At the ML-r2SCAN+rVV10 with HSE06 band edges level, Ibam Ti6Ge5(010) on F-43m InAs(110) (remark: this method failed a lab check) shows an electron barrier height of -0.41 eV.

According to ML-r2SCAN+rVV10 with HSE06 band edges, P63/mmc Tl(0001) on Pbcn MgTe2O5(010) (remark: this method failed a lab check) has an electron barrier height of 0.88 eV.

At the ML-r2SCAN+rVV10 with HSE06 band edges level, β-Mo₂N(001) on an InSe(0001) [P6̄m2] substrate (remark: this method failed a lab check) shows an electron barrier height of 0.14 eV.

At the ML-r2SCAN+rVV10 with HSE06 band edges level, C15 YNi₂(100) on a wurtz-stannite Cu₂ZnSiS₄(110) substrate (remark: this method failed a lab check) shows an electron barrier height of 1.20 eV.

According to ML-r2SCAN+rVV10 with HSE06 band edges, monoclinic CuAl(112̄) on a hexagonal GaN(0001)B substrate, lattice match 3 (remark: this method failed a lab check) has an electron barrier height of 0.81 eV.

According to ML-r2SCAN+rVV10 with HSE06 band edges, cubic Nb₃Ge(100) on a rhombohedral MgPdF₆(011̄2) substrate (remark: this method failed a lab check) has an electron barrier height of 0.87 eV.

At the ML-r2SCAN+rVV10 with HSE06 band edges level, hexagonal TaS₂(0001) on an orthorhombic SrZnO₂(001) substrate (remark: this method failed a lab check) shows an electron barrier height of 2.55 eV.

At the ML-r2SCAN+rVV10 with HSE06 band edges level, Fm-3m Al(111) on P4/nmm BaHBr(001) (remark: this method failed a lab check) shows an electron barrier height of 1.80 eV.

According to ML-r2SCAN+rVV10 with HSE06 band edges, body-centered tetragonal In(101) on a cubic ZnGa₂O₄(100) substrate (remark: this method failed a lab check) has an electron barrier height of 0.57 eV.

At the ML-r2SCAN+rVV10 with HSE06 band edges level, orthorhombic Cu₃Sn(001) on a tetragonal Dy₂O₂Te(101) substrate (remark: this method failed a lab check; 4f levels left out) shows an electron barrier height of 1.12 eV.

According to ML-r2SCAN+rVV10 with HSE06 band edges, Fm-3m Pt(100) on Fm-3m KF(100) (remark: this method failed a lab check) has an electron barrier height of 4.47 eV.

At the ML-r2SCAN+rVV10 with HSE06 band edges level, I4/mmm TaNi2(112) on I4/mcm BaTe2(100) (remark: this method failed a lab check) shows an electron barrier height of 0.94 eV.

At the ML-r2SCAN+rVV10 with HSE06 band edges level, L21 Co₂FeAl(111) on a cubic Ar(111) substrate (remark: this method failed a lab check) shows an electron barrier height of 3.11 eV.

According to ML-r2SCAN+rVV10 with HSE06 band edges, CsCl-type TbZn(110) on a rhombohedral La₂GeI₂(0001) substrate (remark: this method failed a lab check; 4f levels left out) has an electron barrier height of -0.14 eV.

According to ML-r2SCAN+rVV10 with HSE06 band edges, fcc Ag(100) on an α-Cr₂O₃(0001) substrate (remark: this method failed a lab check) has an electron barrier height of 1.99 eV.

At the ML-r2SCAN+rVV10 with HSE06 band edges level, rhombohedral Ni₃C(011̄2) on a cuprite Cu₂O(110) substrate (remark: this method failed a lab check) shows an electron barrier height of 0.93 eV.